Surrogate-model predictions

ML-HSE06 gives a K interstitial beside N in place of one O atom in hexagonal La2O3 [P-3m1] (remark: shallow levels aren't counted) a transition level above valence band (+1/0) of 2.08 eV.

ML-estimated HSE06 gives a vacancy on the N sublattice in the first coordination shell of a vacancy left by a missing N atom in β-Si3N4 (remark: shallow levels aren't counted) a 0/-1 thermodynamic level (from VBM) of 3.31 eV.

estimated HSE06 gives a nearest-neighbor pair of substitutional La on the Hf sublattice and Ge on the Zr site in HfZrO4 [Pc] (an ordered alloy) (remark: shallow levels aren't counted) a (-1/-3) level measured from the valence band maximum of 4.4 eV.

ML-HSE06 predicts that a Si atom occupying a Ga site beside Li replacing a Ga atom in zinc-blende GaP (remark: shallow levels aren't counted) has a transition level above valence band (0/-1) of 0.28 eV.

surrogate HSE06 predicts that Ta on Zr's site next to interstitial K in m-ZrO2 (remark: shallow levels aren't counted) has a thermodynamic charge transition level (0/-1) from the valence band of 5.11 eV.

ML-estimated HSE06 predicts that As on O's site next to Cd on Al's site in rhombohedral LaAlO3 (remark: shallow levels aren't counted) has a ε(-1/-2) − E_V of 2.77 eV.

estimated HSE06 gives Mo on the Ga site beside F at an O site in β-Ga2O3 (remark: shallow levels aren't counted) a thermodynamic charge transition level (+3/+2) from the valence band of 1.62 eV.

surrogate HSE06 hybrid DFT predicts that a pair made of the H interstitial and the vanadium interstitial in tetragonal rutile SnO2 (remark: shallow levels aren't counted) has a trap level Et − Ev (2+/3+) of 1.92 eV.

estimated HSE06 gives a Fe atom occupying a Zn site next to N at an O site in wurtzite ZnO (remark: shallow levels aren't counted) a +3/+1 level relative to the VBM of 0.04 eV.

estimated HSE06 gives a complex of one Mn atom in an interstitial position and Ti on the Al sublattice at nearest-neighbour separation in α-Al2O3 (remark: shallow levels aren't counted) a thermodynamic charge transition level (+3/+2) from the valence band of 2.63 eV.

ML-predicted HSE06 predicts that B on Ga's site next to interstitial Mn in wurtzite GaN [P63mc] (remark: shallow levels aren't counted) has a transition level above valence band (+1/0) of 2.61 eV.

ML-HSE06 gives W at a site normally held by Hf immediately neighbouring Ti on the Hf sublattice in HfO2 [Pca21] (remark: shallow levels aren't counted) a -4/-5 level, VBM-referenced of 5.6 eV.

estimated HSE06 gives Re in place of one B atom paired with a N interstitial in bulk hexagonal BN (remark: shallow levels aren't counted) a -1/-2 charge-state transition energy above the VBM of 5.22 eV.

estimated HSE06 predicts that the Si_C-V_Si complex in 4H-SiC (remark: shallow levels aren't counted) has a transition level above valence band (0/-1) of 1.48 eV.

surrogate HSE06 gives a single N atom replacing Al and a vacancy on the Al sublattice side by side in wurtzite AlN (remark: shallow levels aren't counted) a thermodynamic charge transition level (0/-1) from the valence band of 2.13 eV.

ML-HSE06 predicts that interstitial Be beside an extra, interstitial Be atom in quartz-type GeO2 (remark: shallow levels aren't counted) has an energy of the +2/0 transition above the valence band top of 4.66 eV.

ML-estimated HSE06 gives a nearest-neighbor pair of a vacancy on the Si site and a C atom occupying an O site in α-quartz SiO2 [P3221] (remark: shallow levels aren't counted) a transition level above valence band (-1/-2) of 5.42 eV.

estimated HSE06 predicts that a magnesium atom occupying a silicon site paired with tantalum in place of one germanium atom in SiGe, ordered as zinc blende (the real alloy is random) (remark: shallow levels aren't counted) has a thermodynamic charge transition level (0/-1) from the valence band of 0.13 eV.

ML-HSE06 gives Mg on the Zn site paired with P at an In site in crystalline InGaZnO4, with Ga and Zn ordered in rows (remark: shallow levels aren't counted) a +2/0 ionization level above the VBM of 2.77 eV.

ML-predicted HSE06 predicts that P substituting for Ge paired with Te on the Ge site in α-Ge (remark: shallow levels aren't counted) has a +2/+1 ionization level above the VBM of 0.15 eV.

ML-estimated HSE06 gives the Be_C-Fe_i pair in diamond (remark: shallow levels aren't counted) a transition level above valence band (0/-1) of 2.88 eV.

estimated HSE06 gives a Ni_i interstitial beside an extra, interstitial H atom in rutile TiO2 [P42/mnm] (remark: shallow levels aren't counted) a E(+3/+2) − E_VBM of 1.8 eV.

ML-predicted HSE06 predicts that the nearest-neighbour configuration of H at an interstitial site and Ca occupying one Mo site in 2H-MoS2 (remark: shallow levels aren't counted) has a 0/-1 level, VBM-referenced of 0.22 eV.

surrogate HSE06 gives Ga on O's site next to a vacancy of Si in sinoite (Si2N2O) (remark: shallow levels aren't counted) a transition level above valence band (+1/0) of 2.5 eV.